These calculated values have been blurred a little, so none is exact.

With exchange and correlation described by approximate HSE06 with spin–orbit coupling, the hole barrier from the first layer into the second for SiGe (Ge fraction 0.375)/Si, coherently strained to (001)-oriented Si0.75Ge0.25 is 0.31 eV.
If you need the segregation energy (from the interior of Si) for Be replacing Ge or Si at the interface between Si0.75Ge0.25 and the Si(001) substrate (sheet concentration of 1.69×10¹⁴ atoms/cm²) (remark: the alloy is an ordered stand-in), approximate HSE06 hybrid DFT gives -0.26 eV.
Applied to Ca_i diffusion in yttrium oxide fluoride (YOF) (#166, rhombohedral, +2 charge state) (remark: In r2SCAN the search met a form with two or more host atoms on other elements' sites, 2.2 eV under the path's top), approximate HSE06 hybrid DFT gives the migration barrier (in all three dimensions) as 3.51 eV.
Estimated metastable transition level above valence band (-4/-5) for an oxygen–zirconium divacancy (V_O–V_Zr) in hafnium zirconate (HfZrO4) (#7, alloy with ordered site occupancy) (approximate HSE06 hybrid DFT): about 5.92 eV.
As for the fluorine–hydrogen complex (F_i–H_i) in quartz (silicon dioxide) (#154), the metastable transition level below conduction band (0/-1) with approximate HSE06 hybrid DFT comes out at about 0.12 eV.
The predicted solute-vacancy binding energy (positive if they attract) for the zirconium–vacancy pair moving on the gold sublattice in gold (Au) (#225, fcc), using approximate r2SCAN meta-GGA, is 0.10 eV.
Based on approximate HSE06 hybrid DFT, the binding energy (positive if they attract) (Fermi level at mid-gap) for the calcium–nitrogen complex (Ca_La–N_O) in rhombohedral lanthanum aluminum oxide (#167) is estimated at 0.0 eV.
Note on the gallium impurity occupying silicon site 1 in plane 2, surrounded by 4 Si, at an amorphous Ti0.33Si0.67 contact on silicon (sample 2): shift of the electron barrier with approximate HSE06 with spin–orbit coupling is about 0.01 eV.
Entry for the scandium–silicon complex (Sc_Hf–Si_Hf) in monoclinic hafnium dioxide: approximate r2SCAN meta-GGA binding energy (positive if they attract) (Sc_Hf(-1) + Si_Hf(0) → Sc_Hf–Si_Hf(-1)) = 0.17 eV.
The segregation energy (from the interior of GaN) for Sn substituting for Al or Ga at the Al0.25Ga0.75N/GaN(0001) interface (sheet concentration of 0.95×10¹⁴ atoms/cm²), according to approximate r2SCAN meta-GGA, is about 0.06 eV.
Within the approximate r2SCAN meta-GGA approximation, the free energy of segregation to grain boundaries for Hf in Cu at 600 K takes the value about -0.6 eV.
System: W_i diffusion in stannous oxide (SnO) (#129, tetragonal, +3 charge state, unpaired electrons: 1) (remark: r2SCAN's barrier changed by +0.41 eV from the smaller supercell to the larger, so it may not be converged in the cell's size); functional: approximate HSE06 hybrid DFT; migration barrier (within the (0 0 1) plane): about 2.5 eV.
